Calculated results with some random noise added

Si2N2O (space group Cmc21), Si monovacancy paired with F substituting for O at nearest-neighbour distance
functional: approximate HSE06
remark: F_O–v_Si(-3) may not be converged
thermodynamic -2/-3 level above the valence band: 3.92 eV